Machine-learning estimates, not calculations

Pmc21 AlInN2(100) [wurtzite (11-20)] on Pnma GdScO3(001) by surrogate r2SCAN+rVV10 => work per unit area to separate the interface into two free surfaces 2.7 J/m2
tetragonal TiSb2(110) deposited on L12 HfIr3(100) by surrogate r2SCAN+rVV10 => work per unit area to separate the interface into two free surfaces 3.6 J/m2
R-3m PtCoO2(01-12) on Pm-3m TiIr3(100) by surrogate r2SCAN+rVV10 => work per unit area to separate the interface into two free surfaces 3.7 J/m2
trigonal NiTe2(0001) deposited on monoclinic TaSe3(001) by surrogate r2SCAN+rVV10 => work per unit area to separate the interface into two free surfaces 0.4 J/m2
tetragonal TaO2(100) deposited on cubic GaP(110) by surrogate r2SCAN+rVV10 (remark: this method failed a lab check: work of separation) => work per unit area to separate the interface into two free surfaces 0.3 J/m2
Pm-3m Pd3Sn(110) on Fd-3m Lu2Ti2O7(110) by surrogate r2SCAN+rVV10 (remark: this method failed a lab check: work of separation) => work per unit area to separate the interface into two free surfaces 1 J/m2
bcc Ta(100) deposited on orthorhombic BiF3(010) by surrogate r2SCAN+rVV10 (remark: this method failed a lab check: work of separation) => work per unit area to separate the interface into two free surfaces 2.3 J/m2
orthorhombic W2C(101) deposited on spinel ZnAl2S4(111) by surrogate r2SCAN+rVV10 (remark: this method failed a lab check: work of separation) => work per unit area to separate the interface into two free surfaces 2.4 J/m2